amorphous Ag80K20 oxide / ML-r2SCAN (remark: a learned potential made the glass) / static relative permittivity ε_r: 15.7
a-ZnSiOx (Zn:Si = 83:17) / ML-r2SCAN (remark: a learned potential made the glass) / static relative permittivity ε_r: 10.7
a-Al0.68La0.21Zr0.11Ox / ML-r2SCAN (remark: a learned potential made the glass) / static relative permittivity ε_r: 13.8
a-Al–Sb–Se (9 at.% Al, 21 at.% Sb and 70 at.% Se) / ML-r2SCAN (remark: a learned potential made the glass) / static relative permittivity ε_r: 18.4
a-Si0.71B0.29Ox / ML-r2SCAN (remark: a learned potential made the glass) / static relative permittivity ε_r: 3.65
a-Sn0.6Zn0.32Si0.08Ox / ML-r2SCAN (remark: a learned potential made the glass) / static relative permittivity ε_r: 13.7
a-LaTiOx (La:Ti = 79:21) / ML-r2SCAN (remark: a learned potential made the glass) / static relative permittivity ε_r: 25.3
a-Nb0.47Ti0.41Ta0.12Ox / ML-r2SCAN (remark: a learned potential made the glass) / static relative permittivity ε_r: 26.3
a-Si-B-O-N (cation ratio Si:B = 66:34, N/(N+O) = 0.77) / ML-r2SCAN (remark: a learned potential made the glass) / static relative permittivity ε_r: 6.78
a-Zr–Sb–Se (28 at.% Zr, 19 at.% Sb and 53 at.% Se) / ML-r2SCAN (remark: a learned potential made the glass) / static relative permittivity ε_r: 24.8
amorphous Zr62Hf38 oxynitride with 50% N / ML-r2SCAN (remark: a learned potential made the glass) / static relative permittivity ε_r: 28.2
amorphous Ge24Se70S6 / ML-r2SCAN (remark: a learned potential made the glass) / static relative permittivity ε_r: 7.46
a-Sn–Ge–Te (31 at.% Sn, 26 at.% Ge and 43 at.% Te) / ML-r2SCAN (remark: a learned potential made the glass) / static relative permittivity ε_r: 40.2
a-Ge–Sb–Te–S (5 at.% Ge, 27 at.% Sb, 53 at.% Te and 15 at.% S) / ML-r2SCAN (remark: a learned potential made the glass) / static relative permittivity ε_r: 37.2
a-Si-La-Mg-O-N (cation ratio Si:La:Mg = 56:30:14, N/(N+O) = 0.54) / ML-r2SCAN (remark: a learned potential made the glass) / static relative permittivity ε_r: 14.8
amorphous Hf40Zr26Al23Ta11 oxide / ML-r2SCAN (remark: a learned potential made the glass) / static relative permittivity ε_r: 18.1
a-Hf0.71B0.24Zr0.05Ox / ML-r2SCAN (remark: a learned potential made the glass) / static relative permittivity ε_r: 15.8
a-Ge–Te–Se–S (23 at.% Ge, 29 at.% Te, 15 at.% Se and 33 at.% S) / ML-r2SCAN (remark: a learned potential made the glass) / static relative permittivity ε_r: 10.9
a-TiZnTaOx (Ti:Zn:Ta = 83:12:5) / ML-r2SCAN (remark: a learned potential made the glass) / static relative permittivity ε_r: 29.8
a-Si-Al-O-N (cation ratio Si:Al = 93:7, N/(N+O) = 0.65) / ML-r2SCAN (remark: a learned potential made the glass) / static relative permittivity ε_r: 7.24
a-Ti0.35Zr0.28Sr0.27Hf0.1Ox / ML-r2SCAN (remark: a learned potential made the glass) / static relative permittivity ε_r: 19.6
amorphous Ni82Ca18 oxynitride with 32% N / ML-r2SCAN (remark: a learned potential made the glass) / static relative permittivity ε_r: 14.2
a-Al-B-Si-O-N (cation ratio Al:B:Si = 60:35:5, N/(N+O) = 0.41) / ML-r2SCAN (remark: a learned potential made the glass) / static relative permittivity ε_r: 7.7
a-Y-Hf-O-N (cation ratio Y:Hf = 77:23, N/(N+O) = 0.42) / ML-r2SCAN (remark: a learned potential made the glass) / static relative permittivity ε_r: 21.2
a-TePbAlOx (Te:Pb:Al = 78:13:9) / ML-r2SCAN (remark: a learned potential made the glass) / static relative permittivity ε_r: 20.8
a-In0.67Nb0.17Al0.08Ga0.08Ox / ML-r2SCAN (remark: a learned potential made the glass) / static relative permittivity ε_r: 17.1
amorphous Si66Ti34 oxynitride with 67% N / ML-r2SCAN (remark: a learned potential made the glass) / static relative permittivity ε_r: 13.0
amorphous Zr72Hf18W10 oxynitride with 20% N / ML-r2SCAN (remark: a learned potential made the glass) / static relative permittivity ε_r: 24.5
amorphous B40K26Si21Hf13 oxide / ML-r2SCAN (remark: a learned potential made the glass) / static relative permittivity ε_r: 6.35
a-Si-Ta-O-N (cation ratio Si:Ta = 83:17, N/(N+O) = 0.39) / ML-r2SCAN (remark: a learned potential made the glass) / static relative permittivity ε_r: 7.5
a-B0.45Si0.43Ge0.12Ox / ML-r2SCAN (remark: a learned potential made the glass) / static relative permittivity ε_r: 3.79
amorphous silicon titanium oxide (Ti/(Si+Ti) = 0.41) / ML-r2SCAN (remark: a learned potential made the glass) / static relative permittivity ε_r: 7.7